Estimates for ideal, clean interfaces

YH2(111) (Fm-3m) on top of SrCaGe(101) (Pnma)
functional: ML-predicted r2SCAN+rVV10
remark: this method failed a lab check: work of separation
work per unit area to separate the interface into two free surfaces: 1 J m⁻²

Sc(0001) on top of SrMoO4(001) (scheelite type)
functional: ML-predicted r2SCAN+rVV10
remark: this method failed a lab check: a work of adhesion's change between two substrates
reversible work per unit area to separate the interface into two free surfaces: 2.7 J m⁻²

Ni(110) (Fm-3m) on top of Zr5Te6(10-10) (P-3m1)
functional: ML-predicted r2SCAN+rVV10
work per unit area to separate the interface into two free surfaces: 2.9 J m⁻²

Sn(100) (I41/amd) on top of BiSe2(100) (C2/m)
functional: ML-predicted r2SCAN+rVV10
remark: this method failed a lab check: work of separation
work per unit area to separate the interface into two free surfaces: 0.8 J m⁻²

Ni3S2(10-11) (R32) on top of TiH2(101) (I4/mmm)
functional: ML-predicted r2SCAN+rVV10
work per unit area to separate the interface into two free surfaces: 1.7 J m⁻²

Im-3m W(111) on C2/c CaGa4O7(20-1)
functional: ML-predicted r2SCAN+rVV10
remark: this method failed a lab check: work of separation
work per unit area to separate the interface into two free surfaces: 2.8 J m⁻²

Ni3Si(100) (Pm-3m) on top of TlI(010) (Cmcm)
functional: ML-predicted r2SCAN+rVV10
remark: this method failed a lab check: work of separation
work per unit area to separate the interface into two free surfaces: 1.3 J m⁻²

Mg3Sb2(10-11) (P-3m1) on top of La2Pd2O5(100) (P42/m)
functional: ML-predicted r2SCAN+rVV10
work per unit area to separate the interface into two free surfaces: 1.2 J m⁻²